Calculated results with some random noise added

approximate HSE run on 4H-CSi in No. 186, F–Be defect pair (F_C–Be_Si) finished: binding energy (positive if they attract) (between neutral defects) = 5.99 eV
approximate HSE run on wurtzite GaN, Ca–As defect pair (Ca_Ga–As_N) (remark: As_N–Ca_Ga can rearrange into a lower defect) finished: binding energy (positive if they attract) (between neutral defects) = 0.75 eV
approximate HSE run on sinoite (N₂OSi₂), vacancy–B defect pair (V_O–B_Si) finished: binding energy (positive if they attract) (B_Si(0) + v_O(0) → B_Si–v_O(0)) = 2.39 eV
approximate HSE run on corundum (Al₂O₃), oxygen divacancy (V_O–V_O) finished: binding energy (positive if they attract) (v_O(+1) + v_O(+1) → v_O–v_O(+2)) = 0.58 eV
approximate HSE run on monoclinic O₂Zr, Sr–Sr defect pair (Sr_Zr–Sr_Zr) (remark: the host may rearrange around Sr_Zr–Sr_Zr(-2); the host may rearrange around Sr_Zr(0)) finished: binding energy (positive if they attract) (Sr_Zr(-2) + Sr_Zr(0) → Sr_Zr–Sr_Zr(-2)) = 1.07 eV
approximate HSE run on zinc-blende AlAs, vacancy–C defect pair (V_Al–C_As) (remark: C_As–v_Al can rearrange into a lower defect; v_Al can rearrange into a lower defect) finished: binding energy (positive if they attract) (C_As(-1) + v_Al(0) → C_As–v_Al(-1)) = -0.33 eV
approximate HSE run on baddeleyite-type HfO₂, N–F defect pair (Nᵢ–F_O) (remark: F_O–N_i(-2) can rearrange into a lower defect; F_O–N_i can rearrange into a lower defect; N_i(-3) can rearrange into a lower defect; the host may rearrange around N_i(-3); N_i can rearrange into a lower defect) finished: binding energy (positive if they attract) (F_O(+1) + N_i(-3) → F_O–N_i(-2)) = 1.43 eV
approximate HSE run on c-BN, H–C defect pair (Hᵢ–C_N) finished: binding energy (positive if they attract) (between neutral defects) = 5.15 eV
approximate HSE run on C in Fd-3m, Al on C's site next to a vacancy of C finished: binding energy (positive if they attract) (Al_C(0) + v_C(+1) → Al_C–v_C(+1)) = 6.97 eV
approximate HSE run on hexagonal La2O3 in P-3m1, Al on La's site next to a vacancy of La (remark: the host may rearrange around Al_La–v_La(0); Al_La–v_La can rearrange into a lower defect; the host may rearrange around v_La(0)) finished: binding energy (positive if they attract) (Al_La(0) + v_La(0) → Al_La–v_La(0)) = 0.09 eV
approximate HSE run on diamond-cubic Ge in No. 227, Sn–Si defect pair (Sn_Ge–Si_Ge) finished: binding energy (positive if they attract) (Si_Ge(0) + Sn_Ge(0) → Si_Ge–Sn_Ge(0)) = -0.22 eV
approximate HSE run on β-N₄Si₃, O–C defect pair (O_N–C_N) (remark: C_N–O_N(-2) has rearranged away from the named sites; the host may rearrange around C_N–O_N(-2); the host may rearrange around O_N(-1)) finished: binding energy (positive if they attract) (C_N(-1) + O_N(-1) → C_N–O_N(-2)) = -0.38 eV
approximate HSE run on CaF2 in Fm-3m, La on Ca's site next to interstitial F finished: binding energy (positive if they attract) (between neutral defects) = 7.46 eV
approximate HSE run on zircon-type HfO₄Si, Y–B defect pair (Y_Hf–B_Si) finished: binding energy (positive if they attract) (Fermi level at the valence band's top) = 1.09 eV
approximate HSE run on HfO₄Zr in No. 7, W–Al defect pair (W_Hf–Al_Zr), chemically ordered alloy (remark: some electrons of Al_Zr–W_Hf(-4) may be the host's own; some electrons of W_Hf(-3) may be the host's own) finished: binding energy (positive if they attract) (Al_Zr(-1) + W_Hf(-3) → Al_Zr–W_Hf(-4)) = -0.04 eV
approximate HSE run on alpha-quartz O₂Si in No. 154, vacancy–F defect pair (V_Si–F_O) finished: binding energy (positive if they attract) (F_O(+1) + v_Si(0) → F_O–v_Si(+1)) = 3.03 eV
approximate HSE run on β-Ga2O3 in C2/m, Zn on Ga's site next to a vacancy of Ga (remark: Zn_Ga–v_Ga can rearrange into a lower defect; v_Ga can rearrange into a lower defect) finished: binding energy (positive if they attract) (between neutral defects) = 0.93 eV
approximate HSE run on GaInO₄Zn in No. 10, O–Hf defect pair (Oᵢ–Hf_In), chemically ordered alloy finished: binding energy (positive if they attract) (between neutral defects) = -0.17 eV
approximate HSE run on rutile O₂Sn in No. 136, Nb–Ga defect pair (Nb_Sn–Ga_Sn) finished: binding energy (positive if they attract) (Fermi level at mid-gap) = 0.88 eV
approximate HSE run on wurtzite AlN in No. 186, N–Ga defect pair (Nᵢ–Ga_Al) finished: binding energy (positive if they attract) (Ga_Al(0) + N_i(+3) → Ga_Al–N_i(+3)) = 0.76 eV
approximate HSE run on diamond cubic Si in Fd-3m, N on Si's site next to N on Si's site finished: binding energy (positive if they attract) (between neutral defects) = 2.68 eV
approximate HSE run on wurtzite OZn in No. 186, vacancy–Cl defect pair (V_Zn–Cl_O) finished: binding energy (positive if they attract) (Cl_O(+1) + v_Zn(-2) → Cl_O–v_Zn(-1)) = 1.98 eV